Machine-learning estimates, not calculations

orthorhombic V2B3(010) deposited on orthorhombic FeSe2(101)
functional: estimated r2SCAN+rVV10
remark: this method failed a lab check: work of separation
interface separation energy: 2.75 J m⁻²